Crystal, Method, n-type SBH [eV]
Ag(001) in contact with Si-ended La2SiO5(010), ML-r²SCAN+rVV10 with HSE06 band edges, 2.30
AgMg(110) on LaAlO3(11−20) (rhombohedral perovskite structure), ML-r²SCAN+rVV10 with HSE06 band edges, 1.08
In(101) in contact with Sc2Si2O7(110), ML-r²SCAN+rVV10 with HSE06 band edges, 1.63
Ru(0001) in contact with B2O3(01−11), ML-r²SCAN+rVV10 with HSE06 band edges, 3.37
Zr(0001) on ZrO2(100) (polar orthorhombic hafnia structure), ML-r²SCAN+rVV10 with HSE06 band edges, 1.07
Cu(111) in contact with Si2N2O(110), ML-r²SCAN+rVV10 with HSE06 band edges, 4.25
In(101) in contact with MgTiO3(0001), ML-r²SCAN+rVV10 with HSE06 band edges, 1.50
Mo(110) in contact with SnO2(110), ML-r²SCAN+rVV10 with HSE06 band edges, -0.38
Pt(111) on ZrO2-ended BaZrO3(001) (cubic perovskite structure), ML-r²SCAN+rVV10 with HSE06 band edges, 2.50
Pd(001) in contact with anatase-type TiO2(101), ML-r²SCAN+rVV10 with HSE06 band edges, 0.43
Au(111) in contact with CaCO3(10−14), ML-r²SCAN+rVV10 with HSE06 band edges, 4.48
Mo(110) on ZrO2(210) (polar orthorhombic hafnia structure), ML-r²SCAN+rVV10 with HSE06 band edges, 1.58
Pb(001) in contact with NaF(110), ML-r²SCAN+rVV10 with HSE06 band edges, 3.68
Co(0001) in contact with MgF2(101), ML-r²SCAN+rVV10 with HSE06 band edges, 3.41
Re(0001) on HfSiO4(100) (zircon structure), ML-r²SCAN+rVV10 with HSE06 band edges, 2.75
Al(001) in contact with Na2O(110), ML-r²SCAN+rVV10 with HSE06 band edges, 0.02
CuAu(101) in contact with polar orthorhombic hafnia-type HfO2(210), ML-r²SCAN+rVV10 with HSE06 band edges, 2.97
Ir(001) in contact with Sn-ended CaSnO3(010), ML-r²SCAN+rVV10 with HSE06 band edges, 1.78
CoAl(110) in contact with rutile-type SiO2(110), ML-r²SCAN+rVV10 with HSE06 band edges, 3.62
CuAu(101) in contact with LaInO3(100), ML-r²SCAN+rVV10 with HSE06 band edges, 1.82
Co(0001) in contact with BaWO4(101), ML-r²SCAN+rVV10 with HSE06 band edges, 2.47
Os(0001) in contact with quartz-type SiO2(0001), ML-r²SCAN+rVV10 with HSE06 band edges, 3.21
Co(0001) on AlF3(01−12) (rhombohedral trifluoride structure), ML-r²SCAN+rVV10 with HSE06 band edges, 2.34
Os(0001) in contact with Li2O(110), ML-r²SCAN+rVV10 with HSE06 band edges, 3.74
Fe(110) in contact with tetragonal zirconia-type HfO2(001), ML-r²SCAN+rVV10 with HSE06 band edges, 1.85
Tl(0001) on CaTiO3(001) (orthorhombic perovskite structure), ML-r²SCAN+rVV10 with HSE06 band edges, 0.26
Na(110) in contact with rutile-type SiO2(110), ML-r²SCAN+rVV10 with HSE06 band edges, 2.33
Ti(0001) in contact with anatase-type TiO2(101), ML-r²SCAN+rVV10 with HSE06 band edges, 0.04
Co(0001) in contact with LaInO3(100), ML-r²SCAN+rVV10 with HSE06 band edges, 1.37
Ni(111) in contact with LiCl(110), ML-r²SCAN+rVV10 with HSE06 band edges, 3.70
AgMg(110) on Al2O3(11−20) (corundum structure), ML-r²SCAN+rVV10 with HSE06 band edges, 2.78
Pd(001) in contact with BaO-ended BaZrO3(001), ML-r²SCAN+rVV10 with HSE06 band edges, 2.26